# Learned estimates of DFT results for known or invented materials

an ML model of a dielectric-dependent hybrid with spin–orbit coupling run on KTaO3/SrHf0.75Sn0.25O3 on YInO3(001) (remark: this method failed a lab check) finished: conduction band offset E_c(SrHf0.75Sn0.25O3) − E_c(KTaO3) = 2.62 eV
ML-r²SCAN+rVV10 run on CuMg2LaTe4 (Cm), neutral Cu vacancy, Cu-rich finished: E_f = 0.26 eV